ML-r2SCANh gives TiGeTeO3 (Fdd2, #43) an estimated smallest direct band-gap energy E_g,dir of 1.30 eV.